Predictions of a model fitted to DFT for known or invented materials:

- (311)-oriented tetragonal AlAs9F10Pd3Sb3 surface (P4/mbm): ML-r2SCAN+rVV10 E_vac − EF 5.26 eV
- (0001)-oriented rhombohedral Ge12MoSb6 surface (R-3): ML-DFT (r2SCAN) E_vac − EF 4.54 eV